Estimates for ideal, clean interfaces

V₃B₄(001) with a ZrSi₂(021) overlayer / surrogate r2SCAN+rVV10 / W_sep 4.2 J/m²
Pm-3m FeCo(110) on Pm-3m Ti3AlN(110) / surrogate r2SCAN+rVV10 / W_sep 4.7 J/m²
ZrAl₃(001) with an Ag(111) overlayer / surrogate r2SCAN+rVV10 / W_sep 2.3 J/m²
LaTaO₄(100) with a CsCl(110) overlayer / surrogate r2SCAN+rVV10 / W_sep 0.9 J/m²
Pnma Ni2Si(100) on Pm-3m MgPd(100) / surrogate r2SCAN+rVV10 / W_sep 3.6 J/m²
ZrIr₃(110) with a monoclinic MoO₂(010) overlayer / surrogate r2SCAN+rVV10 / W_sep 2.3 J/m²
P-6m2 MoP(10-11) on Pm-3m YPd3(100) / surrogate r2SCAN+rVV10 / W_sep 3.5 J/m²
I4/mcm W2B(001) on Pnma SrRuO3(010) / surrogate r2SCAN+rVV10 / W_sep 6 J/m²